Neural-network predictions (not simulated directly)

ML-G0W0 with spin-orbit coupling gives LaSnBi₃PbS₈ [P2₁/m] an estimated band gap of 1.14 eV.
ML-HSE06 hybrid DFT predicts that Cu(OH)Br [P2₁/c] has an estimated band gap of 2.67 eV.
ML-HSE06 hybrid DFT predicts that NiMo₃F₂₀ [P1̄] has an estimated band gap of 3.92 eV.
ML-HSE06+D3 gives Ti2GaHg2BTe8 [I-4] an estimated band gap of 1.13 eV.